Estimates for ideal, clean interfaces

ML-r2SCAN+rVV10 run on MgBe2N2(10-11) with a TaSb2(10-1) overlayer (remark: this method failed a lab check: work of separation) finished: work of separation = 0.52 J/m²
ML-r2SCAN+rVV10 run on SrTl(100) with a Co2Si(100) overlayer finished: work of separation = 2.49 J/m²
ML-r2SCAN+rVV10 run on P4/nmm Ta2Se(001) on R-3 BaSnF6(10-10) (remark: this method failed a lab check: work of separation) finished: work of separation = 0.34 J/m²
ML-r2SCAN+rVV10 run on hexagonal BN(0001) with an AlB2-type YSi2(10-10) overlayer (remark: this method failed a lab check: work of separation) finished: work of separation = 0.36 J/m²
ML-r2SCAN+rVV10 run on LaAsTe(101) with a cubic ZrO2(111) overlayer finished: work of separation = 0.64 J/m²
ML-r2SCAN+rVV10 run on P6/mmm ZrB2(11-20) on Cmcm ScSi(010) finished: work of separation = 2.95 J/m²
ML-r2SCAN+rVV10 run on ScSi(010) with a LaCuO3(11-20) overlayer finished: work of separation = 4.04 J/m²
ML-r2SCAN+rVV10 run on MoSi2(001) with a Zr2Se(100) overlayer finished: work of separation = 1.9 J/m²
ML-r2SCAN+rVV10 run on ZrPtGe(001) with a PdCoO2(0001) overlayer finished: work of separation = 4.49 J/m²
ML-r2SCAN+rVV10 run on I41/amd WB(001) on Pnma Mg2SiO4(100) (remark: this method failed a lab check: work of separation) finished: work of separation = 0.96 J/m²
ML-r2SCAN+rVV10 run on P21/c Pt5Se4(001) on Pnma LaScO3(100) (remark: this method failed a lab check: work of separation) finished: work of separation = 0.85 J/m²
ML-r2SCAN+rVV10 run on CuGaS2(101) with a Nb2AlC(0001) overlayer (remark: this method failed a lab check: work of separation) finished: work of separation = 2.99 J/m²
ML-r2SCAN+rVV10 run on Ti6O(10-10) with a V(110) overlayer finished: work of separation = 4.22 J/m²
ML-r2SCAN+rVV10 run on Os(0001) deposited on rutile-type IrO2(100) (remark: this method has passed no lab check, and failed one on pairs that react) finished: work of separation = 3.24 J/m²
ML-r2SCAN+rVV10 run on MgBr2(0001) with a NiSi2(110) overlayer (remark: this method failed a lab check: work of separation) finished: work of separation = 0.24 J/m²
ML-r2SCAN+rVV10 run on TiSi2(010) [Fddd] with an YB6(111) overlayer finished: work of separation = 2.33 J/m²
ML-r2SCAN+rVV10 run on GdGaO3(100) with a LaZn(110) overlayer (remark: this method failed a lab check: work of separation) finished: work of separation = 1.91 J/m²
ML-r2SCAN+rVV10 run on TiSi2(010) [Fddd] with a LaPd3(100) overlayer finished: work of separation = 3.55 J/m²
ML-r2SCAN+rVV10 run on C2/m BiSe2(10-1) on Pnma SnSe(100) finished: work of separation = 0.44 J/m²
ML-r2SCAN+rVV10 run on Te2O5(100) with a MoB2(10-14) overlayer (remark: this method failed a lab check: work of separation) finished: work of separation = 2.72 J/m²
ML-r2SCAN+rVV10 run on Si2N2O(100) with a MnAs(10-10) overlayer (remark: this method failed a lab check: work of separation) finished: work of separation = 1.93 J/m²
ML-r2SCAN+rVV10 run on Be(0001) deposited on ζ-Fe2N-type Mo2C(110) (remark: this method has passed no lab check, and failed one on pairs that react) finished: work of separation = 3.89 J/m²
ML-r2SCAN+rVV10 run on MgAl2Se4(0001) with a TlErS2(0001) overlayer finished: work of separation = 0.17 J/m²
ML-r2SCAN+rVV10 run on Fm-3m TaN(100) on Pm-3m BaSnO3(100) (remark: this method failed a lab check: work of separation) finished: work of separation = 2.64 J/m²